Predictions of a model fitted to DFT for real and hypothetical materials (not first-principles results).

ML-r2SCAN meta-GGA run on a-SiO₂/(Al,V)O_x/a-HfO₂ (Al:V = 50:50 in the interlayer) (remark: a learned potential made the glass; this method failed a lab check; the HfO2 is largely crystalline) finished: shift in threshold voltage = 0.03 V
ML-r2SCAN meta-GGA run on a-SiO₂/(Sr,Al)O_x/a-HfO₂ (Sr:Al = 75:25 in the interlayer) (remark: a learned potential made the glass; this method failed a lab check; the HfO2 is largely crystalline) finished: shift in threshold voltage = -0.89 V
ML-r2SCAN meta-GGA run on amorphous SiO2/HfO2 with an oxide layer of 75% Eu and 25% Sc (remark: a learned potential made the glass; this method failed a lab check; the HfO2 is largely crystalline) finished: shift in threshold voltage = -0.35 V
ML-r2SCAN meta-GGA run on a-SiO₂/(Ba,Rb)O_x/a-HfO₂ (Ba:Rb = 50:50 in the interlayer) (remark: a learned potential made the glass; this method failed a lab check; the HfO2 is largely crystalline) finished: shift in threshold voltage = -1.80 V
ML-r2SCAN meta-GGA run on amorphous SiO2/HfO2 with an oxide layer of Cs, at 3.6×10¹⁴ cations/cm² (remark: a learned potential made the glass; this method failed a lab check; the HfO2 is largely crystalline) finished: shift in threshold voltage = -2.19 V
ML-r2SCAN meta-GGA run on a-SiO₂/(Ba,Yb)O_x/a-HfO₂ (Ba:Yb = 50:50 in the interlayer) (remark: a learned potential made the glass; this method failed a lab check; the HfO2 is largely crystalline) finished: shift in threshold voltage = -0.92 V
ML-r2SCAN meta-GGA run on stack with Ga oxide between amorphous SiO₂ and amorphous HfO₂ at a coverage of 10.9×10¹⁴ cations/cm² (remark: a learned potential made the glass; this method failed a lab check; the HfO2 is largely crystalline) finished: shift in threshold voltage = 0.13 V
ML-r2SCAN meta-GGA run on a-SiO₂/(In,Ba)O_x/a-HfO₂ (In:Ba = 75:25 in the interlayer) (remark: a learned potential made the glass; this method failed a lab check; the HfO2 is largely crystalline) finished: shift in threshold voltage = -0.60 V
ML-r2SCAN meta-GGA run on amorphous SiO₂/HfO₂ stack with a layer of neodymium oxide (remark: a learned potential made the glass; this method failed a lab check; the HfO2 is largely crystalline) finished: shift in threshold voltage = -0.57 V
ML-r2SCAN meta-GGA run on a-SiO₂/(Ce,Sc)O_x/a-HfO₂ (Ce:Sc = 50:50 in the interlayer) (remark: a learned potential made the glass; this method failed a lab check; the HfO2 is largely crystalline) finished: shift in threshold voltage = -0.38 V
ML-r2SCAN meta-GGA run on a-SiO₂/(Ta,Sr)O_x/a-HfO₂ (Ta:Sr = 75:25 in the interlayer) (remark: a learned potential made the glass; this method failed a lab check; the HfO2 is largely crystalline) finished: shift in threshold voltage = -0.44 V
ML-r2SCAN meta-GGA run on amorphous SiO2/HfO2 with an oxide layer of 75% W and 25% Sc (remark: a learned potential made the glass; this method failed a lab check; the HfO2 is largely crystalline) finished: shift in threshold voltage = -0.16 V
ML-r2SCAN meta-GGA run on amorphous SiO2/HfO2 with an oxide layer of 75% Mo and 25% Ca (remark: a learned potential made the glass; this method failed a lab check; the HfO2 is largely crystalline) finished: shift in threshold voltage = -0.42 V
ML-r2SCAN meta-GGA run on amorphous SiO2/HfO2 with an oxide layer of 75% Ac and 25% Sr (remark: a learned potential made the glass; this method failed a lab check; the HfO2 is largely crystalline) finished: shift in threshold voltage = -0.76 V
ML-r2SCAN meta-GGA run on a-SiO₂/(Zr,Bi)O_x/a-HfO₂ (Zr:Bi = 75:25 in the interlayer) (remark: a learned potential made the glass; this method failed a lab check; the HfO2 is largely crystalline) finished: shift in threshold voltage = -0.28 V
ML-r2SCAN meta-GGA run on amorphous SiO2/HfO2 with an oxide layer of 50% Y and 50% Mg (remark: a learned potential made the glass; this method failed a lab check; the HfO2 is largely crystalline) finished: shift in threshold voltage = -0.38 V
ML-r2SCAN meta-GGA run on a-SiO₂/(Nd,Li)O_x/a-HfO₂ (Nd:Li = 75:25 in the interlayer) (remark: a learned potential made the glass; this method failed a lab check; the HfO2 is largely crystalline) finished: shift in threshold voltage = -0.69 V
ML-r2SCAN meta-GGA run on a-SiO₂/(Be,Ge)O_x/a-HfO₂ (Be:Ge = 75:25 in the interlayer) (remark: a learned potential made the glass; this method failed a lab check; the HfO2 is largely crystalline) finished: shift in threshold voltage = 0.13 V
ML-r2SCAN meta-GGA run on amorphous SiO₂/HfO₂ stack with a layer of phosphorus oxide (remark: a learned potential made the glass; this method failed a lab check; the HfO2 is largely crystalline) finished: shift in threshold voltage = -0.48 V
ML-r2SCAN meta-GGA run on amorphous SiO2/HfO2 with an oxide layer of Sc, at 10.9×10¹⁴ cations/cm² (remark: a learned potential made the glass; this method failed a lab check; the HfO2 is largely crystalline) finished: shift in threshold voltage = -0.12 V
ML-r2SCAN meta-GGA run on amorphous SiO2/HfO2 with an oxide layer of 75% Pa and 25% In (remark: a learned potential made the glass; this method failed a lab check; the HfO2 is largely crystalline) finished: shift in threshold voltage = -0.17 V
ML-r2SCAN meta-GGA run on stack with Ho oxide between amorphous SiO₂ and amorphous HfO₂ at a coverage of 10.9×10¹⁴ cations/cm² (remark: a learned potential made the glass; this method failed a lab check; the HfO2 is largely crystalline) finished: shift in threshold voltage = -0.34 V
ML-r2SCAN meta-GGA run on stack with U oxide between amorphous SiO₂ and amorphous HfO₂ at a coverage of 3.6×10¹⁴ cations/cm² (remark: a learned potential made the glass; this method failed a lab check; the HfO2 is largely crystalline) finished: shift in threshold voltage = -0.26 V
ML-r2SCAN meta-GGA run on a-SiO₂/(B,Nb)O_x/a-HfO₂ (B:Nb = 75:25 in the interlayer) (remark: a learned potential made the glass; this method failed a lab check; the HfO2 is largely crystalline) finished: shift in threshold voltage = -0.14 V